Estimates for ideal, clean interfaces

Calculations on a delafossite CuCrO₂(11̄02)/trigonal Te(101̄0) stack with ML-predicted r²SCAN+rVV10 yield an ideal work of separation (W_sep) of 0.58 J/m².
Calculations on a cubic HfO₂(111)/rhombohedral GaF₃(011̄2) stack with ML-predicted r²SCAN+rVV10 yield an ideal work of separation (W_sep) of 0.79 J/m².
Calculations on a tetragonal CuAu(110)/hexagonal SrPd₅(101̄0) stack with ML-predicted r²SCAN+rVV10 yield an ideal work of separation (W_sep) of 2.92 J/m².
Calculations on an α-Ta(100)/cubic CsAu(110) stack with ML-predicted r²SCAN+rVV10 (remark: this method failed a lab check: work of separation) yield an ideal work of separation (W_sep) of 1.63 J/m².
With ML-predicted r²SCAN+rVV10, we obtain for a hexagonal GaN(112̄0)/orthorhombic BaAu₂P₄(001) stack an ideal work of separation (W_sep) of 1.4 J/m².
With ML-predicted r²SCAN+rVV10, we obtain for a cubic CsF(100)/trigonal BaSb₂O₆(112̄0) stack an ideal work of separation (W_sep) of 0.43 J/m².
Calculations on a cubic AgBr(100)/cubic IrP₃(100) stack with ML-predicted r²SCAN+rVV10 yield an ideal work of separation (W_sep) of 0.78 J/m².
Calculations on a cubic LaNi₂(110)/tetragonal RbAlF₄(001) stack with ML-predicted r²SCAN+rVV10 (remark: this method failed a lab check: work of separation) yield an ideal work of separation (W_sep) of 0.57 J/m².
Calculations on Fm-3m NiSi2(111) on Cmcm BaCu4S3(010) with ML-predicted r²SCAN+rVV10 (remark: this method failed a lab check: work of separation) yield an ideal work of separation (W_sep) of 0.58 J/m².
With ML-predicted r²SCAN+rVV10, we obtain for a hexagonal NbB₂(112̄0)/fcc Pt(100) stack an ideal work of separation (W_sep) of 5.12 J/m².
Calculations on Pm-3n V3Ge(110) on Pa-3 PdAs2(110) with ML-predicted r²SCAN+rVV10 yield an ideal work of separation (W_sep) of 4.05 J/m².
Calculations on a tetragonal TiAlN₂(001) [rock salt (100)]/tetragonal TlInTe₂(110) stack with ML-predicted r²SCAN+rVV10 (remark: this method failed a lab check: work of separation) yield an ideal work of separation (W_sep) of 1.47 J/m².
With ML-predicted r²SCAN+rVV10, we obtain for a tetragonal HgI₂(001)/cubic YNiBi(100) stack an ideal work of separation (W_sep) of 1.33 J/m².
With ML-predicted r²SCAN+rVV10, we obtain for P63/mmc Nb2GaC(0001) on Pna21 CdP2(110) (remark: this method failed a lab check: work of separation) an ideal work of separation (W_sep) of 2.9 J/m².
With ML-predicted r²SCAN+rVV10, we obtain for a L12 Ni₃Si(100)/CsCl-type SmRh(100) stack an ideal work of separation (W_sep) of 4.62 J/m².
Calculations on I41/amd Mo2N(001) on Cmcm VB(010) with ML-predicted r²SCAN+rVV10 yield an ideal work of separation (W_sep) of 6.55 J/m².
With ML-predicted r²SCAN+rVV10, we obtain for Im-3m V(100) on Pm-3m TbZn(110) an ideal work of separation (W_sep) of 3.22 J/m².
With ML-predicted r²SCAN+rVV10, we obtain for a cubic RhSi(111)/A15 Nb₃Te(111) stack an ideal work of separation (W_sep) of 4.29 J/m².
With ML-predicted r²SCAN+rVV10, we obtain for a monoclinic TaSb₂(201̄)/hexagonal MoC(101̄0) stack an ideal work of separation (W_sep) of 2 J/m².
Calculations on a monoclinic TiO(001)/hexagonal GaN(112̄0) stack with ML-predicted r²SCAN+rVV10 (remark: this method failed a lab check: work of separation) yield an ideal work of separation (W_sep) of 2.37 J/m².
Calculations on a tetragonal W₂B(101)/rhombohedral RbSmS₂(0001) stack with ML-predicted r²SCAN+rVV10 (remark: this method failed a lab check: work of separation) yield an ideal work of separation (W_sep) of 0.34 J/m².
Calculations on a perovskite KTaO₃(100)/trigonal MgI₂(011̄1) stack with ML-predicted r²SCAN+rVV10 yield an ideal work of separation (W_sep) of 0.23 J/m².
With ML-predicted r²SCAN+rVV10, we obtain for V-terminated 211 MAX-structured V₂AlC(0001) with an Au(001) overlayer (remark: this method has passed no lab check, and failed one on pairs that react) a separation work of 4.11 J/m².
With ML-predicted r²SCAN+rVV10, we obtain for a hexagonal Cr₂AlC(0001)/cubic TiRu(111) stack an ideal work of separation (W_sep) of 4.73 J/m².